Approximate values: calculated results with some random noise added.

Checked the approximate DFT-r2SCAN E_seg (relative to bulk Si0.5Ge0.5) for As in place of Ge or Si at the interface of Si0.5Ge0.5 on Si(111) (1.95×10¹⁴ per cm²) (remark: the alloy is an ordered stand-in) and got about -0.06 eV.
Property: E_seg (relative to bulk Si0.75Ge0.25); system: the F interstitial at the interface between the Si layer and the underlying Si0.75Ge0.25(001) (sheet concentration of 0.83×10¹⁴ atoms/cm²) (remark: the alloy is an ordered stand-in); approximate DFT-r2SCAN value: about 0.02 eV.
Based on approximate DFT-HSE06, the (+/0) thermodynamic transition level above the valence band edge for F on O's site next to a vacancy of O in alpha-quartz SiO2 (P3221) is estimated at about 5.34 eV.
The predicted ΔE_m ([0 1 0] direction) for N migration by the vacancy mechanism in HfSiO4 (I41/amd, zircon-type, on O's site, paired with a vacancy of O, charge -1) (remark: At the highest saddle the closed shell isn't the lowest electronic state), using approximate DFT-HSE06, is about 4.30 eV.
For the E_bind ((Nb_Ti-H_i)²⁺ formed from Nb_Ti⁺ + H_i⁺, energy released on pairing) of a complex of Nb replacing Ti and H at an interstitial site (Nb_Ti–H_i) in tetragonal strontium titanate (remark: sensitive to the host's soft mode; the perfect host can distort, which the reference lacks), approximate DFT-HSE06 yields -0.10 eV.
In the case of Ni in Au at 550 K, the grain boundary segregation energy for the lowest-energy site from approximate DFT-r2SCAN is about -0.04 eV.
Going by approximate DFT-HSE06, the metastable (2+/+) thermodynamic transition level below the conduction band edge for a complex of P replacing Si and H at an interstitial site (P_Si–H_i) in zinc-blende Si0.5Ge0.5 (long-range-ordered alloy) (remark: P_Si–H_i(+2) can rearrange into a lower defect) should be 1.0 eV.
The entry for a complex of C replacing O and Cu at an interstitial site (C_O–Cu_i) in monoclinic hafnium oxide (P2_1/c) (remark: a level of C_O–Cu_i may be missing) records the approximate DFT-r2SCAN metastable (3+/2+) thermodynamic transition level above the valence band edge as 1.96 eV.
For the barrier to migration along the (0 0 1) plane of Au diffusing interstitially in rhombohedral lithium tantalate (R3c, q=+1) (remark: The r2SCAN search in 80 sites also met a path whose top is at only about 1.3 eV), approximate DFT-HSE06 yields about 1.37 eV.
Note on a complex of F replacing O and Sr replacing Hf (F_O–Sr_Hf) in monoclinic hafnium oxide: lowest calculated energy vs. the NN pair (charge -1, separation 4.77 Å) with approximate DFT-r2SCAN is 0.35 eV.
